calcium metastannate (CaSnO3) (R3c), Ca-site La (LaCa) | ML-DD-RSH-CAM (remark: further charges may be stable) | (0/+1) thermodynamic transition level above the valence band edge: 5.4 eV
barium nickel zirconium fluoride Ba2NiZr3F20 (P1), temperature: 300 | ML-r²SCAN | isotope-pure κ_ph at T = 300 K, averaged over directions (BTE, r2SCAN): 0.8 W/(m·K)
InGaAs2 with an a-Ti0.9Hf0.1O2 overlayer | ML-r2SCAN with hybrid band edges (remark: a learned potential made the glass; this method failed a lab check) | electron barrier height: 1.5 eV
CsGeAsCl6 (P312) | ML-QSGW | predicted band gap: 5.7 eV
gold (Au) (P63/mmc), dilute V impurity | ML-r²SCAN | solution enthalpy referenced to the pure solute element: -0.1 eV
orthorhombic perovskite LaCrO3(001)/B1 MgO(100) heterojunction | ML-r2SCAN+rVV10 with HSE06 band edges | valence band offset (LaCrO3 relative to MgO): 0.4 eV
Nb(110) on TaC(001) (rock salt structure) | ML-r2SCAN+rVV10 (remark: this method failed a lab check) | work of separation: 3.7 J/m2
ZrC contact on 6H-SiC(000-1) | ML-r2SCAN with HSE06 band edges (remark: this method failed a lab check) | Schottky barrier Φ_n: 1.5 eV
Ag2BaGeTeS3 (Cm), (010) slab | ML-r²SCAN | ΔE_H* (r2SCAN): 0.7 eV
AgTeSiS3 (Cc) | ML-HSE06 | predicted band gap: 1.3 eV
K3Y(PO4)2 (P21), Y on K's site, in the growth that favours it most | ML-r2SCAN with HSE06 band edges (remark: further charges may be stable) | formation energy ΔE_f with the Fermi level at the center of the bandgap: 0.9 eV
BaHf0.25Ti0.75O3/SrTiO3 on SrTiO3(001) | an ML model of a dielectric-dependent hybrid with spin–orbit coupling (remark: this method failed a lab check) | conduction band offset (SrTiO3 relative to BaHf0.25Ti0.75O3): 0.2 eV
hafnium tungsten chloride HfW3Cl10 (R-3), temperature: 300 K | ML-r2SCAN+rVV10 | isotopically pure κ_ph: 0.7 W/(m·K)
Mg2La contact on 6H-SiC(0001) | ML-r2SCAN with HSE06 band edges (remark: this method failed a lab check) | Schottky barrier Φ_n: 0.9 eV
zirconium lead oxide ZrPbO4 (P2/c), (11-1) slab | ML-r²SCAN | VBM depth below vacuum: 7.1 eV
Cd2Ge2As3P (C2), As-site C (CAs) | ML-HSE06 (remark: further charges may be stable) | (-1/0) thermodynamic transition level above the valence band edge: 0.0 eV
ordered Mg0.75Cd0.25Te (P-43m), Cd-on-Te antisite (CdTe) | ML-DD-RSH-CAM (remark: further charges may be stable) | (-1/0) thermodynamic transition level above the valence band edge: 2.9 eV
Ge (Fm-3m), dilute Cu solute | ML-r²SCAN | solution enthalpy referenced to the pure solute element: 0.8 eV
Hf3Ag6P2Se4S11 (Pmma) | ML-HSE06 | predicted band gap: 1.6 eV
hexagonal Al5C3N(0001)/tetragonal SnO2(100) heterojunction | ML-r2SCAN+rVV10 with HSE06 band edges | valence band offset (Al5C3N relative to SnO2): 2.8 eV
marcasite-type NiSb2(010)/orthorhombic CaZrO3(001) stack | ML-r2SCAN+rVV10 (remark: this method failed a lab check) | work of separation: 0.7 J/m2
NbCuAgO4 (R-3c) | ML-r²SCAN | bulk modulus B_0: 150 GPa
amorphous Ti32.8Lu3.6Al3.2O30.3N30.3 | ML-r2SCAN+rVV10 (remark: a learned potential made the glass) | energy of formation from the elements: -2.4 eV atom⁻¹
La5Ru2Au5 intermetallic (C2/m) | ML-r²SCAN | Drude plasma frequency: 2.4 eV